{"compound": "CuIn₂N₃", "space_group": "Cmc2₁, #36", "system": "neutral V_N defect, at the N-rich extreme", "method": "ML-r2SCAN", "formation energy [eV]": -0.34}
{"compound": "CuBe15S16", "space_group": "I-42m", "system": "neutral S vacancy, S-rich", "method": "ML-r2SCAN+D4", "formation energy [eV]": 2.19}
{"compound": "Gd₂AuTe", "space_group": "Cmcm, #63", "system": "neutral V_Te defect, at the Te-rich extreme", "method": "ML-r2SCAN", "formation energy [eV]": 4.06}
{"compound": "InSiPSe", "space_group": "R3m", "system": "neutral Se vacancy, Se-rich", "method": "ML-r2SCAN", "formation energy [eV]": 2.25}
{"compound": "ZrFe₈Rh", "space_group": "P1, #1", "system": "neutral V_Fe defect, at the Fe-rich extreme", "method": "ML-r2SCAN", "formation energy [eV]": 1.70}
{"compound": "Li₄YMgN₃", "space_group": "C222, #21", "system": "neutral V_N defect, at the N-rich extreme", "method": "ML-r2SCAN", "formation energy [eV]": 4.05}
{"compound": "AgZnGaTe₃", "space_group": "Cc, #9", "system": "neutral V_Te defect, at the Te-rich extreme", "method": "ML-r2SCAN", "formation energy [eV]": 2.20}
{"compound": "NdCuOTe", "space_group": "P4/nmm, #129", "system": "neutral V_Nd defect, at the Nd-rich extreme", "method": "ML-r2SCAN", "formation energy [eV]": 7.05}
{"compound": "CaTi₄(AsO₄)₆", "space_group": "R-3, #148", "system": "neutral V_As defect, at the As-rich extreme", "method": "ML-r2SCAN", "formation energy [eV]": 8.59}
{"compound": "GaZr2", "space_group": "P6/mmm", "system": "neutral Zr vacancy, Zr-rich", "method": "ML-r2SCAN", "formation energy [eV]": 2.43}
{"compound": "ScNi2P2", "space_group": "Pnma", "system": "neutral P vacancy, P-rich", "method": "ML-r2SCAN", "formation energy [eV]": 2.31}
{"compound": "AgPdAuO₄", "space_group": "Pmc2₁, #26", "system": "neutral V_O defect, at the O-rich extreme", "method": "ML-r2SCAN", "formation energy [eV]": 1.21}
{"compound": "Cu₂V₃HfS₈", "space_group": "Pmna, #53", "system": "neutral Vac_Cu defect, at the Cu-rich extreme", "method": "ML-r2SCAN", "formation energy [eV]": 1.01}
{"compound": "LuScTe2", "space_group": "R-3m", "system": "neutral Sc vacancy, Sc-rich", "method": "ML-r2SCAN+rVV10", "formation energy [eV]": -0.04}
{"compound": "TiNi₃Pt₂", "space_group": "Cmmm, #65", "system": "neutral V_Ti defect, at the Ti-rich extreme", "method": "ML-r2SCAN", "formation energy [eV]": 3.94}
{"compound": "Sr₆BiAl(NdO₃)₆", "space_group": "R-3, #148", "system": "neutral V_Sr defect, at the Sr-rich extreme", "method": "ML-r2SCAN", "formation energy [eV]": 6.01}
{"compound": "ZnFeAs", "space_group": "P4/nmm", "system": "neutral Fe vacancy, Fe-rich", "method": "ML-r2SCAN", "formation energy [eV]": 0.02}
{"compound": "Cr₃Se₄", "space_group": "C2/m, #12", "system": "neutral V_Cr defect, at the Cr-rich extreme", "method": "ML-r2SCAN", "formation energy [eV]": 1.14}
{"compound": "MgRh₂Si", "space_group": "P4/mmm, #123", "system": "neutral V_Si defect, at the Si-rich extreme", "method": "ML-r2SCAN", "formation energy [eV]": 1.89}
{"compound": "ScSb₃S₆", "space_group": "R-3m, #166", "system": "neutral V_S defect, at the S-rich extreme", "method": "ML-r2SCAN+rVV10", "formation energy [eV]": 1.66}
{"compound": "Ac₂Mo₃O₁₂", "space_group": "C2/c, #15", "system": "neutral V_O defect, at the O-rich extreme", "method": "ML-r2SCAN", "formation energy [eV]": 4.69}
{"compound": "CuRh8", "space_group": "I4/mmm", "system": "neutral Cu vacancy, Cu-rich", "method": "ML-r2SCAN", "formation energy [eV]": 1.66}
{"compound": "Ca7W8O24", "space_group": "Pm-3m", "system": "neutral O vacancy, O-rich", "method": "ML-r2SCAN", "formation energy [eV]": 5.42}
{"compound": "MgRh₃O₆", "space_group": "R3m, #160", "system": "neutral V_Mg defect, at the Mg-rich extreme", "method": "ML-r2SCAN+U", "formation energy [eV]": 6.18}